Surrogate-model predictions

Calculations on a cubic ZrRu (100)/tetragonal MoB (001) stack with ML-r2SCAN+rVV10 yield a work of separation per unit area of 5.45 J/m².
Calculations on a hexagonal Be (0001)/cubic LuS (100) stack with ML-r2SCAN+rVV10 yield a work of separation per unit area of 2.14 J/m².
With ML-r2SCAN+rVV10, we obtain for a tetragonal RuO2 (101)/trigonal SrGeTeO6 (11-20) stack (remark: this method failed a lab check: work of separation) a work of separation per unit area of 1.42 J/m².
Calculations on a cubic VTc (111)/hexagonal V2AlC (0001) stack with ML-r2SCAN+rVV10 yield a work of separation per unit area of 4.99 J/m².
With ML-r2SCAN+rVV10, we obtain for a tetragonal Hf2Si (211)/rhombohedral RbLaSe2 (10-14) stack (remark: this method failed a lab check: work of separation) a work of separation per unit area of 1.06 J/m².
Calculations on a tetragonal Hf2Si (101)/tetragonal Mo3B2 (110) stack with ML-r2SCAN+rVV10 yield a work of separation per unit area of 5.08 J/m².
With ML-r2SCAN+rVV10, we obtain for a hexagonal Zn (0001)/rhombohedral HgIn (10-14) stack a work of separation per unit area of 1.08 J/m².
Calculations on Im-3m Nb(110) on Fm-3m PbSe(100) with ML-r2SCAN+rVV10 (remark: this method failed a lab check: work of separation) yield a work of separation per unit area of 2.39 J/m².
Calculations on a trigonal Ta2C (10-10)/tetragonal LiOH (001) stack with ML-r2SCAN+rVV10 (remark: this method failed a lab check: work of separation) yield a work of separation per unit area of 1.33 J/m².
With ML-r2SCAN+rVV10, we obtain for F-43m LuNiSb(100) on I4/mmm Ba2ZrO4(001) a work of separation per unit area of 1.44 J/m².
With ML-r2SCAN+rVV10, we obtain for an orthorhombic Ni3B (001)/tetragonal CaHBr (001) stack (remark: this method failed a lab check: work of separation) a work of separation per unit area of 0.41 J/m².
Calculations on a cubic Ca3SnO (110)/orthorhombic ZnSiN2 (010) stack with ML-r2SCAN+rVV10 yield a work of separation per unit area of 1.27 J/m².
With ML-r2SCAN+rVV10, we obtain for an orthorhombic NiSi (001)/cubic Pt (111) stack a work of separation per unit area of 4.18 J/m².
Calculations on Pm-3m LuMg(110) on Fm-3m YB12(111) with ML-r2SCAN+rVV10 yield a work of separation per unit area of 4.96 J/m².
With ML-r2SCAN+rVV10, we obtain for Fm-3m Ir(100) on P63/mmc Hf(10-10) a work of separation per unit area of 6.66 J/m².
Calculations on P6/mmm TaB2(10-11) on R-3m RbTbSe2(11-20) with ML-r2SCAN+rVV10 (remark: this method failed a lab check: work of separation) yield a work of separation per unit area of 0.86 J/m².
With ML-r2SCAN+rVV10, we obtain for a tetragonal Pt2Si (101)/cubic YNi2 (100) stack a work of separation per unit area of 3.24 J/m².
Calculations on F-43m InAs(110) on Pca21 ZrO2(100) with ML-r2SCAN+rVV10 yield a work of separation per unit area of 0.53 J/m².
With ML-r2SCAN+rVV10, we obtain for Im-3m Li(110) on P4/nmm Ba2OTe(001) (remark: this method failed a lab check: work of separation) a work of separation per unit area of 0.4 J/m².
With ML-r2SCAN+rVV10, we obtain for a hexagonal Hf5Al3N (10-10)/orthorhombic YSi (001) stack a work of separation per unit area of 2.12 J/m².
Calculations on a hexagonal MnSb (10-10)/tetragonal LaCuOSe (100) stack with ML-r2SCAN+rVV10 (remark: this method failed a lab check: work of separation) yield a work of separation per unit area of 0.64 J/m².
With ML-r2SCAN+rVV10, we obtain for a hexagonal Zn (0001)/orthorhombic PtSi (011) stack a work of separation per unit area of 1.64 J/m².
Calculations on a hexagonal TaB2 (10-12)/rhombohedral RbLuO2 (10-14) stack with ML-r2SCAN+rVV10 (remark: this method failed a lab check: work of separation) yield a work of separation per unit area of 1.19 J/m².
With ML-r2SCAN+rVV10, we obtain for an orthorhombic MgB7 (001)/rhombohedral CuInO2 (01-12) stack a work of separation per unit area of 2.65 J/m².